Surrogate-model predictions

[ML-estimated r2SCAN+rVV10] Pbcn W₂C(010)/Pnma Sn₂S₃(001) (remark: this method failed a lab check: work of separation): work of separation = 2.48 J/m²
[ML-estimated r2SCAN+rVV10] Ag(111) bonded to Li₂CO₃(001) (remark: this method failed a lab check: a work of adhesion's change between two substrates): work of separation = 0.42 J/m²
[ML-estimated r2SCAN+rVV10] R3̄m RbDyS₂(101̄4)/P6₃/mmc CaIn₂P₂(101̄0): work of separation = 0.73 J/m²
[ML-estimated r2SCAN+rVV10] C2/m Ni3Sn4(001) on P4/nmm LaSF(001) (remark: this method failed a lab check: work of separation): work of separation = 0.92 J/m²
[ML-estimated r2SCAN+rVV10] I4/mmm Pt2Si(100) on Fd-3m Ge(110) (remark: this method failed a lab check: work of separation): work of separation = 2.39 J/m²
[ML-estimated r2SCAN+rVV10] I4/mcm Zr₂Ni(101)/P6₃/mmc Pm(0001): work of separation = 2.75 J/m²
[ML-estimated r2SCAN+rVV10] I4/mmm TiAl₃(001)/C2/m TiO(201̄): work of separation = 2.55 J/m²
[ML-estimated r2SCAN+rVV10] Ag(001) on O-ended PdCoO2(0001) (delafossite structure) (remark: this method has passed no lab check, and failed one on pairs that react): work of separation = 2.55 J/m²